# Approximate values from a learned model

Calculations on PtAu2Se4 in Imma with ML-r2SCAN meta-GGA yield a formation energy of -0.15 eV/atom.
With an ML model of a learned potential, we obtain for amorphous TaYON (21.8 at.% Ta, 10.8 at.% Y, 60.7 at.% O and 6.7 at.% N) a density of 6.09 g/cm³.
Calculations on Am31ZrN16 in Pm with ML-r2SCAN meta-GGA yield a formation energy of -0.92 eV/atom.
Calculations on the KTaxNb1−xO3 (x = 0.25)/Ba0.5Ca0.5Zr0.25Hf0.75O3 interface, coherently strained to (001)-oriented NaTaO3 with an ML model of a dielectric-dependent hybrid + spin-orbit coupling (remark: this method failed a lab check) yield a hole barrier from the first layer into the second of 0.15 eV.
With ML-r2SCAN+rVV10, we obtain for amorphous As23In6Te64Sb7 (remark: a learned potential made the glass) a density of 5.62 g/cm³.
Calculations on Al on the Mg site in CdHgMg2S4 in I-42m with ML-HSE06 hybrid DFT (remark: further charges may be stable) yield a transition level above valence band (+1/0) of 2.58 eV.
Calculations on FeTe6O13 in P4212 with ML-r2SCAN+U and HSE06 yield an electronic permittivity of 4.59.
With ML-r2SCAN meta-GGA, we obtain for the (170) surface of ZnTi4N2 in Cmcm a work function of 3.62 eV.
With ML-r2SCAN meta-GGA, we obtain for a largely disordered SrTi/a-Al2O3 gate stack (remark: a learned potential made the glass; this method failed a lab check) an effective work function of 3.16 eV.
Calculations on TiBeAs2 in I-42d with ML-r2SCAN meta-GGA yield a mean electron effective mass of 0.75 m_e.
Calculations on ScZr3Hf2N6 in C2/m with ML-r2SCAN meta-GGA yield a predicted band gap of 0.00 eV.
With ML-r2SCAN on a learned potential's paths, we obtain for Zn_i diffusion in ordered Cd0.25Zn0.75S in P-43m (ion charge: 2, path: the easiest) a migration barrier of 0.80 eV.